# Machine-learning estimates for known or invented materials (not first-principles results)

Within ML-r2SCAN+rVV10, C4H10N3O5P (P-1) is found to have an effective mass of a hole (m*h) of 12.4 mₑ.